# A fitted model's guesses (not simulated directly)

a Ru$_4$Mg$_7$Ca$_3$(11$\bar{3}$) slab (C2/m, #12) was studied in an ML model of the study of adsorption in HSE06 (starting from r2SCAN's structures), where its HSE06 adsorption energy of OH equals -1.79 eV.